Surrogate-model predictions

{"compound": "Y2O3", "space_group": "Ia-3", "system": "Ba hopping via vacancies, bixbyite, on Y's site, paired with a vacancy of Y, charge -4", "method": "ML-estimated HSE06", "rate-limiting migration barrier [eV]": 2.68}
{"compound": "GeO2", "space_group": "P42/mnm", "system": "Pd interstitial in charge state +3, rutile", "method": "ML-r2SCAN", "rate-limiting migration barrier [eV]": 1.15}